Machine-learning estimates, not calculations

estimated r²SCAN+rVV10 gives orthorhombic HfSi(001) grown on cubic CoSi2(110) a work per unit area to separate the interface into two free surfaces of 2.84 J m⁻².

estimated r²SCAN+rVV10 gives cubic SrHg(100) grown on cubic CoSi2(111) a work per unit area to separate the interface into two free surfaces of 2.24 J m⁻².

estimated r²SCAN+rVV10 predicts that perovskite Ti3AlN(110) grown on cubic CsAu(110) (remark: this method failed a lab check: work of separation) has a work per unit area to separate the interface into two free surfaces of 1.64 J m⁻².

estimated r²SCAN+rVV10 predicts that AlB2-type YSi2(10-11) grown on cubic Cu3NbSe4(110) (remark: this method failed a lab check: work of separation) has a work per unit area to separate the interface into two free surfaces of 0.92 J m⁻².

estimated r²SCAN+rVV10 gives delafossite PtCoO2(0001) grown on cubic YbHg(110) a work per unit area to separate the interface into two free surfaces of 4.36 J m⁻².

estimated r²SCAN+rVV10 gives P21/c Co2Al9(001) on Pa-3 PdAs2(100) a work per unit area to separate the interface into two free surfaces of 2.38 J m⁻².

estimated r²SCAN+rVV10 gives hexagonal AlN(0001)A grown on antifluorite Li2O(111) a work per unit area to separate the interface into two free surfaces of 2.36 J m⁻².

estimated r²SCAN+rVV10 predicts that hexagonal CrSb(10-10) grown on cubic NiAl(110) has a work per unit area to separate the interface into two free surfaces of 2.02 J m⁻².

estimated r²SCAN+rVV10 gives hexagonal MoC(11-20) grown on tetragonal Ca3BN3(110) (remark: this method failed a lab check: work of separation) a work per unit area to separate the interface into two free surfaces of 2 J m⁻².

estimated r²SCAN+rVV10 predicts that hexagonal YCu5(10-10) grown on tetragonal PrOCl(001) (remark: this method failed a lab check: work of separation) has a work per unit area to separate the interface into two free surfaces of 0.69 J m⁻².

estimated r²SCAN+rVV10 predicts that P6/mmm VB2(10-11) on Pnma Ru4Si3(001) has a work per unit area to separate the interface into two free surfaces of 3.49 J m⁻².

estimated r²SCAN+rVV10 gives hexagonal Dy(10-10) grown on cubic RbF(100) (remark: this method failed a lab check: work of separation) a work per unit area to separate the interface into two free surfaces of 0.56 J m⁻².